# A fitted model's guesses for known or invented materials

Nb6Co2O11 (space group #164) by ML-r²SCAN => formation energy from the elements -2.32 eV per atom
Mo3Ge (111) [Pm-3n] on K2PdCl6 (111) [Fm-3m] by ML-r2SCAN+rVV10 (remark: this method failed a lab check) => interfacial work of separation 2.32 J/m²
NaN2O3 (space group #9), As atom occupying an O lattice site by ML-r2SCAN with HSE06 band edges (remark: further charges may be stable) => trap level Et − Ev (0/+1) 1.70 eV
SrZr4As6O24 (space group #148), Mn atom occupying a Zr lattice site by ML-DD-RSH-CAM (remark: further charges may be stable) => acceptor ionization energy (−1/0) 3.36 eV
1L MoSSe (S side down)/VTe2 by ML-r2SCAN+rVV10 with HSE06 band edges (remark: this method failed a lab check) => n-type barrier height 0.53 eV
BaRa2CaSe4 (space group P2/m) by ML-r2SCAN+rVV10 => effective mass of electrons 0.44 mₑ
InCu3Cs2Te4 (space group #15) by ML-r2SCAN+rVV10 => G 13.3 GPa
AgZrSc2N (space group #123), Sc/Ag site exchange, charge: 0 by ML-r²SCAN => energy cost of swapping two nearby atoms 3.25 eV
InGa3N4 (space group #8), Nd atom occupying an In lattice site, in the growth that favours it most by ML-r2SCAN with HSE06 band edges (remark: further charges may be stable) => formation energy with the Fermi level at midgap 1.67 eV
amorphous As29S7Se64 by ML-HSE06 (remark: a learned potential made the glass) => predicted electronic gap not counting tail states 2.23 eV
TiN (110) with an Au (001) overlayer by ML-r2SCAN+rVV10 (remark: this method failed a lab check) => interfacial work of separation 2.41 J/m²
hexagonal YSi2 (10-11) by ML-RPBE => RPBE adsorption energy of OH -0.63 eV
TmNaS2 (space group #166), Mg atom occupying a Na lattice site, in the growth that favours it most by ML-r2SCAN+rVV10 with HSE06 band edges (remark: further charges may be stable) => formation energy with the Fermi level at midgap -0.81 eV
1L WSi2N4/Ru (0001) by ML-r2SCAN+rVV10 => rigid work of separation 0.50 J/m²
GaIr2 (space group #62), Ir/Ga site exchange, charge: 0 by ML-r²SCAN => energy cost of swapping two nearby atoms 1.11 eV
amorphous Nb0.8Si0.2O2.4 on InP by ML-r2SCAN with hybrid band edges (remark: a learned potential made the glass; this method failed a lab check) => ΔEc (Nb0.8Si0.2O2.4 minus InP) 1.35 eV